- monoclinic Mn₃O₄Ni₂ in P2₁/m, monoclinic: ML-hybrid DFT (HSE06) predicted band-gap energy 1.86 eV
- monolayer h-BN/NbS₂ interface: ML-r2SCAN+rVV10 with HSE06 band edges (remark: this method failed a lab check) n-type SBH 3.93 eV